{"compound": "C14H20I2O2", "space_group": "P-1", "method": "ML-HSE06", "estimated bandgap energy [eV]": 4.06}